Predictions of a model fitted to DFT for materials that may not exist (not calculations).

We ran ML-r²SCAN on Mn3Cu (space group Cmcm) and found that its energy of formation is 0.0 eV/atom.